A fitted model's guesses for possibly hypothetical materials

ML-HSE predicts that the (001) surface of HfO2 (P41212) (from the bulk band edges) has an ionization energy of 9.17 eV.